Surrogate-model predictions

We ran estimated HSE06 on Be on the Zn sublattice and the Co interstitial side by side in ZnTe in F-43m and found that its equilibrium binding energy at the valence band's top is 0.17 eV. When a Ta_Si substitution next to titanium substituting for silicon in zircon (ZrSiO4) is calculated with ML-predicted HSE06, the binding energy associated with Ta_Si(-1) + Ti_Si(-1) → Ta_Si–Ti_Si(-2) is 0.25 eV. When O replacing a C atom next to an extra, interstitial C atom in C in Fd-3m is calculated with estimated HSE06 (remark: shallow levels aren't counted), the -1/-2 thermodynamic level below the CBM is 0.17 eV. When Mn migration by the interstitial mechanism in Si in Fd-3m (diamond-cubic, charge +3) is calculated with ML-r2SCAN, the migration barrier is 0.88 eV. When the Ta_Ga substitutional defect with Mo at a site normally held by Ga as its nearest neighbour in beta-Ga2O3 in C2/m is calculated with ML-estimated HSE06, the binding energy of the +1 complex is 0.25 eV. When S replacing a Si atom beside Pd on the C site in 3C-SiC is calculated with ML-HSE06 (remark: shallow levels aren't counted), the 0/-1 charge-state transition energy above the VBM is 2.23 eV. We ran surrogate HSE06 on a complex of Fe at a Ge site and Zn in place of one Ge atom in rutile GeO2 and found that its association energy for Fe_Ge(-1) + Zn_Ge(-2) → Fe_Ge–Zn_Ge(-3) is -0.78 eV. When migration of interstitial Sb in CaF2 in Fm-3m (fluorite-type, charge +3) is calculated with ML-r2SCAN, the activation energy for migration is 2.11 eV.